Sn1 Te5 Y6 in P-3m1 / ML-HSE / estimated energy band gap 0.00 eV
Ca1 Ge2 O13 P2 V2 in P2$_{1}$/c / ML-HSE / estimated energy band gap 3.13 eV
zirconium tungstate (ZrW$_{2}$O$_{8}$) in C2/m / ML-G0W0 with spin-orbit coupling / estimated energy band gap 5.38 eV
Ge1 Nb5 Sb1 Ti1 in Pmm2 / ML-HSE / estimated energy band gap 0.00 eV
NbNiFeSn in F-43m / ML-HSE / estimated energy band gap 0.00 eV
Li3CuAs3O7 in P-1 / ML-HSE / estimated energy band gap 3.48 eV
Y17Si4IrPd3Rh9 in I4/mcm / ML-HSE / estimated energy band gap 0.00 eV
Rb2LiNp3O8 in P1 / ML-HSE / estimated energy band gap 2.60 eV
Cu16 Nb3 Te16 V1 in I-42m / ML-HSE / estimated energy band gap 1.09 eV
Ba3MgBe2Bi6S15 in Fmm2 / ML-HSE / estimated energy band gap 1.81 eV
TiC$_{2}$N$_{6}$H$_{12}$F$_{6}$ in C2/m / ML-HSE / estimated energy band gap 4.67 eV
Hf16H20O3 in P-1 / ML-HSE / estimated energy band gap 0.00 eV
NaSbTe2 in Fd-3m / ML-HSE / estimated energy band gap 1.41 eV
Li2AgHgF8 in P-1 / ML-HSE / estimated energy band gap 2.39 eV
Mg1 O8 Th1 V2 in Pc / ML-DD-RSH-CAM with spin-orbit coupling / estimated energy band gap 6.08 eV
AuSnSe4 in P2/m / ML-HSE / estimated energy band gap 0.00 eV